Estimates from a network trained on simulations for known or invented materials (not first-principles results).

Within ML-r²SCAN, Nd5InNi3Pb2S6 (I4/m, tetragonal) is found to have a bulk modulus K of 76 GPa.
The (001) surface of YSc4 (I4/mmm) was studied in ML-r²SCAN, where its work function Φ equals 3.04 eV.
KTaO3/Y0.5Bi0.5ScO3 on SrHf0.25Ti0.75O3(001) was studied in an ML model of a dielectric-dependent hybrid + spin-orbit coupling (remark: this method failed a lab check), where its valence band offset of KTaO3 with respect to Y0.5Bi0.5ScO3 equals -1.07 eV.
Within ML-r²SCAN+rVV10 with HSE06 band edges, hexagonal CaAgAs (10-10) covered by tetragonal FePt (001) (remark: this method failed a lab check) is found to have a φBn of -0.01 eV.
amorphous Si52Mg48 oxynitride with 17% N was studied in ML-r²SCAN (remark: a learned potential made the glass), where its formation energy equals -2.58 eV atom⁻¹.
Y6Ru15Pt4Rh5 (Pmm2, orthorhombic) was studied in ML-r²SCAN, where its bulk modulus K equals 208 GPa.
YVN2 (R-3m, rhombohedral) was studied in ML-r²SCAN, where its predicted bandgap energy equals 0.00 eV.
Mg4V3O7 (R-3) was studied in ML-r²SCAN+U, where its hole eff. mass equals 9.9 m_e.
Within ML-r²SCAN with HSE06 band edges, S on the O site (S(O)) in ZnTiO3 (R-3c, rhombohedral) (in the growth that favours it most) (remark: further charges may be stable) is found to have a defect formation energy E^f for a mid-gap Fermi level of 2.03 eV.
Ba2SnTe3 (Immm) was studied in ML-r²SCAN+rVV10, where its electron effective mass m* equals 0.253 m_e.
amorphous silicon-antimony-tellurium (17 at.% Si, 19 at.% Sb and 64 at.% Te) was studied in ML-r²SCAN+D3 (remark: a learned potential made the glass), where its formation energy equals 0.01 eV atom⁻¹.
the PbTiO3–KTaxNb1−xO3 (x = 0.75) heterointerface, strained to LaAl0.5Ga0.5O3 (001) was studied in an ML model of a dielectric-dependent hybrid + spin-orbit coupling (remark: this method failed a lab check), where its conduction band offset of KTa0.75Nb0.25O3 with respect to PbTiO3 equals -0.14 eV.